Rough figures, taken from calculations and perturbed at random

Calculations on Al on Sn's site next to F on O's site in rutile SnO2 in P42/mnm with approximate HSE06 hybrid DFT yield an association energy for Al$_{\mathrm{Sn}}$[1-] + F$_{\mathrm{O}}$[1+] → (Al$_{\mathrm{Sn}}$-F$_{\mathrm{O}}$)[0] (positive = bound) of 1.07 eV.

With approximate HSE06 hybrid DFT, we obtain for Zn on Ga's site next to a vacancy of Ga in zinc-blende GaP in F-43m (remark: Zn_Ga–v_Ga can rearrange into a lower defect; v_Ga can rearrange into a lower defect) an association energy for Zn$_{\mathrm{Ga}}$[1-] + V$_{\mathrm{Ga}}$[3-] → (Zn$_{\mathrm{Ga}}$-V$_{\mathrm{Ga}}$)[4-] (positive = bound) of -0.84 eV.